Approximate values from a learned model for real and hypothetical materials:

crystal  space group  method  effective mass of electrons [mₑ]
Ni2Sn3W(PO4)6  P1  ML-r2SCAN+U  13
Cs2AgIrBr6  Fm-3m  ML-r2SCAN+U+rVV10  0.3